According to ML-r2SCAN+U, CoF$_{5}$La [No. 15] (remark: without LO-TO splitting) has a top zone-centre optical mode of 518 1/cm.
At the ML-r2SCAN+rVV10 level, Cu3TaTe4 [P-43m] (remark: without LO-TO splitting) shows a top zone-centre optical mode of 230 1/cm.
According to ML-r2SCANh, Hg2Br5Cl [C2/c] (remark: without LO-TO splitting) has a top zone-centre optical mode of 256 1/cm.
At the ML-HSE level, MoO$_{6}$Pb$_{3}$ [No. 146] (remark: without LO-TO splitting) shows a top zone-centre optical mode of 807 1/cm.
According to ML-r²SCAN, Au$_{2}$RhY [No. 139] (remark: without LO-TO splitting) has a top zone-centre optical mode of 176 1/cm.
At the ML-r2SCAN+rVV10 level, Al$_{2}$GeTe [No. 122] (remark: without LO-TO splitting) shows a top zone-centre optical mode of 386 1/cm.
According to ML-r²SCAN, PPd$_{3}$ [No. 139] (remark: without LO-TO splitting) has a top zone-centre optical mode of 305 1/cm.
At the ML-r²SCAN level, Cu$_{6}$La$_{4}$Mg$_{2}$S$_{13}$Sr$_{2}$ [No. 2] (remark: without LO-TO splitting) shows a top zone-centre optical mode of 343 1/cm.
According to ML-r²SCAN, Hf$_{3}$Sb [No. 223] (remark: without LO-TO splitting) has a top zone-centre optical mode of 162 1/cm.
According to ML-r2SCAN+U, AgF$_{2}$MoO$_{4}$P [No. 2] (remark: without LO-TO splitting) has a top zone-centre optical mode of 1107 1/cm.
According to ML-r²SCAN, GdNiO$_{3}$ [No. 167] (remark: without LO-TO splitting) has a top zone-centre optical mode of 598 1/cm.
At the ML-r2SCAN+rVV10 level, LuRbSe$_{2}$ [No. 166] (remark: without LO-TO splitting) shows a top zone-centre optical mode of 185 1/cm.
At the ML-r²SCAN level, GaIn$_{2}$Zn [No. 123] (remark: without LO-TO splitting) shows a top zone-centre optical mode of 155 1/cm.
According to ML-r2SCAN+U, ZnNiPtO4 [Imma] (remark: without LO-TO splitting) has a top zone-centre optical mode of 651 1/cm.
At the ML-r²SCAN level, C$_{9}$H$_{10}$O$_{3}$ [No. 4] (remark: without LO-TO splitting) shows a top zone-centre optical mode of 3202 1/cm.
According to ML-r2SCAN+rVV10, Ag$_{2}$AsCuO$_{4}$ [No. 1] (remark: without LO-TO splitting) has a top zone-centre optical mode of 814 1/cm.
According to ML-r2SCAN+rVV10, CuC$_{4}$SeNH$_{7}$Br [No. 12] (remark: without LO-TO splitting) has a top zone-centre optical mode of 3275 1/cm.
At the ML-r2SCAN+U level, Bi$_{6}$CoO$_{16}$Se$_{2}$ [No. 5] (remark: without LO-TO splitting) shows a top zone-centre optical mode of 858 1/cm.
At the ML-r2SCAN+rVV10 level, K2PdICl3 [Amm2] (remark: without LO-TO splitting) shows a top zone-centre optical mode of 314 1/cm.
At the ML-r2SCAN+rVV10 level, CdGe$_{2}$MgP$_{4}$ [No. 82] (remark: without LO-TO splitting) shows a top zone-centre optical mode of 399 1/cm.
At the ML-r²SCAN level, Cu$_{3}$GeO$_{4}$ [No. 31] (remark: without LO-TO splitting) shows a top zone-centre optical mode of 740 1/cm.
According to ML-r2SCAN+U, FeMo$_{2}$O$_{8}$Rb [No. 147] (remark: without LO-TO splitting) has a top zone-centre optical mode of 979 1/cm.
At the ML-r²SCAN level, Ca$_{6}$Mg$_{2}$N [No. 225] (remark: without LO-TO splitting) shows a top zone-centre optical mode of 371 1/cm.
According to ML-r2SCAN+rVV10, As$_{2}$CaSr$_{2}$ [No. 36] (remark: without LO-TO splitting) has a top zone-centre optical mode of 245 1/cm.